Estimates for ideal, clean interfaces

P6₃/mmc VP(101̄0) on a Pnma SnSe(100) substrate; surrogate r2SCAN+rVV10 (remark: this method failed a lab check: work of separation); work of interfacial separation 0.45 J/m2
Pm-3m ZrRu(100) on Cmcm ZrSi2(010); surrogate r2SCAN+rVV10; work of interfacial separation 5.24 J/m2
R3m NiS(112̄0) on a Fm3̄m K₂O(111) substrate; surrogate r2SCAN+rVV10 (remark: this method failed a lab check: work of separation); work of interfacial separation 0.75 J/m2
Fm3̄m ZrN(100) on a Cmcm Pd₃S(111) substrate; surrogate r2SCAN+rVV10; work of interfacial separation 2.8 J/m2